Estimates, from a fitted model

For each compound: ML-estimated formation enthalpy [eV/atom]; ML-estimated shear modulus μ [gigapascals]
AlFO = -3.73 108
Ca$_2$Cd$_3$ = -0.36 22.1
I-42m Ag2FeSnSe4 = -0.31 14.8
C$_2$Mg$_3$ = -0.01 70
P21/c IrC4O4 = -0.69 9.9
F$_{12}$NiSb$_2$ = -2.33 19.4
Gd2V3Pd9Pt17 = -0.39 73
FeP$_2$S$_4$ = -0.36 19.0
F$_6$RuSn = -2.22 19.4
Br$_6$CaRu = -1.10 6.3
P63/mmc DyOs2 = -0.29 77
Ga$_3$Pd = -0.41 40.7
GaHS2 = -0.68 19.7
Zn6.46Mo6.54 = -0.03 81
As$_2$Mg = -0.41 19.6
AuCu$_3$O$_2$ = -0.47 9.7